Approximate values: calculated results with some random noise added.

The value we adopt for the approximate r²SCAN E$_{m}$ (3D, upper bound) of Br diffusing interstitially in α-quartz silicon(IV) oxide (+1 charge state) is 1.8 eV.
Turning to Ca diffusing interstitially in polar orthorhombic hafnium(IV) oxide (+2 charge state) (remark: r2SCAN's barrier changed by +0.47 eV from the smaller supercell to the larger, so it may not be converged in the cell's size), the approximate r²SCAN upper limit of the migration energy within the (0 1 0) plane amounts to 2.6 eV.
Estimated E$_{m}$ (3D, upper bound) for Mn diffusing interstitially in α-quartz germanium(IV) oxide (+2 charge state, unpaired electrons: 5) (approximate r²SCAN): 1.73 eV.
In the approximate r²SCAN description of Ar diffusing interstitially in rutile titanium(IV) oxide (neutral) (remark: In r2SCAN a form with the displaced host atom further from the guest, or the host further rearranged, lies up to 0.3 eV below the lowest compact form), the E$_{m}$ (3D, upper bound) is 1.6 eV.
For diffusion of the S$_{\mathrm{O}}$-V$_{\mathrm{O}}$ complex in θ-aluminum(III) oxide (neutral) (remark: At the highest saddle the closed shell isn't the lowest electronic state), the E$_{m}$ (3D, upper bound) at the approximate r²SCAN level of theory is about 5.6 eV.
Entry for diffusion of the N$_{\mathrm{O}}$-V$_{\mathrm{O}}$ complex in θ-aluminum(III) oxide (-1 charge state) (remark: At the highest saddle the closed shell isn't the lowest electronic state): approximate r²SCAN E$_{m}$ (3D, upper bound) = 5.30 eV.
Within the approximate r²SCAN approximation, the E$_{m}$ (3D, upper bound) for diffusion of the In$_{\mathrm{Ta}}$-V$_{\mathrm{Ta}}$ complex in WC-type tantalum(III) nitride takes the value about 4.08 eV.
Next is Ga diffusing interstitially in orthorhombic yttrium(III) fluoride (+1 charge state), where approximate r²SCAN puts the E$_{m}$ (3D, upper bound) at about 1.32 eV.
The upper limit of the migration energy within the (0 1 0) plane for Co diffusing interstitially in polar orthorhombic hafnium(IV) oxide (+3 charge state) (remark: At the highest saddle the closed shell isn't the lowest electronic state; If the spin changes on the way, to 4 unpaired electrons, the barrier in r2SCAN could be as low as 2.86 eV; If the spin changes on the way, to 4 unpaired electrons, the barrier in HSE06 could be as low as 2.84 eV; If the spin changes on the way, to 2 unpaired electrons, the barrier in r2SCAN in the smaller cell could be as low as 3.11 eV), according to approximate r²SCAN, is about 4.3 eV.
The predicted upper limit of the migration energy within the (1 0 0) plane for Zr diffusing interstitially in θ-aluminum(III) oxide (+2 charge state), using approximate r²SCAN, is about 2.53 eV.
Turning to diffusion of the Fe$_{\mathrm{Al}}$-V$_{\mathrm{Al}}$ complex in θ-aluminum(III) oxide (-3 charge state, unpaired electrons: 5), the approximate r²SCAN E$_{m}$ (3D, upper bound) amounts to 3.2 eV.
Method: approximate r²SCAN; property: E$_{m}$ (3D, upper bound); structure: diffusion of the Mg$_{\mathrm{Hf}}$-V$_{\mathrm{Hf}}$ complex in monoclinic hafnium(IV) oxide (-6 charge state) (remark: The guest and the vacancy have formal charges of one sign, so they may repel, and be kept together only by the definition); value: 2.99 eV.
